According to ML-DFT-r2SCAN, AgLa₃N [Cmcm, #63] has a ρ(300 K) of 138 μΩ-cm.